Surrogate-model predictions

Formula; Functional; Remark; W_sep [J m⁻²]
film of Pm-3m LaPb3(100) on Pm-3m LaZn(110); surrogate r2SCAN+rVV10; -; 1.6
I4/mmm TaNi2(110) on P4/mmm MnPt(110); surrogate r2SCAN+rVV10; -; 4.18
film of I4/mmm Ba2ZrO4(001) on Pmn21 AgCd2GaS4(100); surrogate r2SCAN+rVV10; -; 0.76
film of P-3m1 BaMg2P2(0001) on Pnma ThS2(001); surrogate r2SCAN+rVV10; -; 1.28
film of Fm-3m LaMg3(111) on Cmcm ZrGe2(010); surrogate r2SCAN+rVV10; -; 2.6
film of Pm-3n Nb3Pt(100) on Pm-3m MgPd(100); surrogate r2SCAN+rVV10; -; 3.89
P42/mnm TaO2(100) on Pbcn AlTaO4(010); surrogate r2SCAN+rVV10; this method failed a lab check: work of separation; 1.69
film of Pm-3m PdCu3(100) on Pm-3m YPd3(100); surrogate r2SCAN+rVV10; -; 3.55